In place of calculations or measurements, all entries below give a machine-learned model's estimate of what the named method would yield. Some random noise has been added.

Method: ML-predicted DFT (r2SCAN); property: interfacial work of separation (both surfaces relaxed, impurity retained by the one that binds it more strongly); structure: the Au(111)/zinc blende-structured SiC(110) boundary decorated with 5.3e14 Cl atoms per square centimetre (remark: not checked against measurements); value: 0.0 J/m^2.
We consider a Zr–F defect pair (Zrᵢ–Fᵢ) in zinc-blende SiGe (ordered mixed crystal), for which the ML-predicted hybrid DFT (HSE06) binding energy of the complex (> 0 is attractive) for neutral pair from neutral constituents is about 1.6 eV.
Estimated interfacial segregation energy (energy at the preferred interface site, taking the semiconductor interior as zero) for the Sb/SiGe(110) heterointerface hosting the Cl interstitial (remark: an idealized interface) (ML-predicted DFT (r2SCAN)): -3.32 eV.
For Zn on a host lattice site located at the Ge(001)/Er₃Si₅ boundary (remark: an idealized interface), the interfacial segregation energy (energy at the preferred interface site, taking the semiconductor interior as zero) expected from ML-predicted DFT (r2SCAN) is -1.1 eV.
The ML-predicted hybrid DFT (HSE06) functional places the binding energy Eb (positive = bound) for neutral defects for the Ca-Ni pair (Ca_Ti–Ni_i) in rutile TiO2 at 4.25 eV.
[ML-predicted hybrid DFT (HSE06)] The association energy (energy cost of separating the pair) for neutral defects for the complex formed by the cobalt interstitial and a titanium substitutional in diamond (C) is about 3.48 eV.
For substitutional B on the Si site at the buried interface of Pd₂Ge (Fe2P type)-covered Si(111) (remark: an idealized interface), the ML-predicted DFT (r2SCAN) solute segregation energy (energy with the dopant at its preferred interface site less that with it in the semiconductor) is -0.7 eV.
The ML-predicted DFT (r2SCAN) number for the interfacial segregation energy (energy at the preferred interface site, taking the semiconductor interior as zero) of the Be_Ge substitutional defect at the buried interface of Tl-covered Ge(110) (remark: an idealized interface) is -0.3 eV.
For Na(110) bonded to Sn-terminated Zr₂SnC(0001) with Cl impurities at 9.7e14 cm⁻² in between (remark: not checked against measurements), the ML-predicted DFT (r2SCAN) impurity-modified work of separation is 1.15 J/m^2.
